Calculated results with some random noise added

α-quartz SiO2, Zr_Si-O_i complex by approximate HSE06 → binding energy of the pair in charge state +2 1.46 eV
bixbyite Y2O3, F on O's site next to Zr on Y's site by approximate HSE06 → charge-conserving binding energy for F_O(-1) + Zr_Y(0) → F_O–Zr_Y(-1) 0.48 eV
theta-Al2O3, nearest-neighbor pair of a Si_Al substitution and a N atom occupying an O site by approximate HSE06 → complex binding energy for total charge +1 0.09 eV
m-HfO2, Al on the Hf sublattice immediately neighbouring the H_i defect by approximate HSE06 → +1/0 level, VBM-referenced 0.91 eV
α-GaN, F at a site normally held by N next to an extra F atom between lattice sites by approximate HSE06 (remark: F_i can rearrange into a lower defect) → binding energy of the complex formed via F_N(+2) + F_i(-1) → F_N–F_i(+1) 3.18 eV
monoclinic ZrO2, nearest-neighbour pair of Hf occupying one Zr site and the Ge_Zr substitutional defect by approximate HSE06 → energy released by the reaction Ge_Zr(-2) + Hf_Zr(0) → Ge_Zr–Hf_Zr(-2) -0.16 eV
diamond cubic Si (space group Fd-3m), In_Si substitutional defect and a single B atom replacing Si on neighbouring sites by approximate HSE06 → binding energy when E_F lies at mid-gap -0.5 eV
2H-WSe2 (space group P63/mmc), N_Se-V_Se complex by approximate HSE06 → +1/0 thermodynamic level (from VBM) 0.78 eV
wurtzite AlN, Hf on the Al sublattice next to the B_Al substitutional defect by approximate HSE06 → binding energy at E_F = the valence band's top -0.66 eV
Hf0.5Zr0.5O2 in hafnia's polar orthorhombic form, with Hf and Zr in alternate (001) planes, Ta in interstitial configuration carrying total charge +2, unpaired electrons: 1 by approximate r2SCAN → migration barrier (along [0 0 1]) 2.52 eV
beta-Si3N4 (space group P63/m), interstitial H next to interstitial O by approximate HSE06 (remark: the host may rearrange around H_i–O_i(-1)) → thermodynamic charge transition level (-1/-3) from the valence band 4.89 eV
cubic Sc2O3 (space group Ia-3), F on O's site next to Si on Sc's site by approximate HSE06 → transition level for 0/-2 relative to the VBM 4.95 eV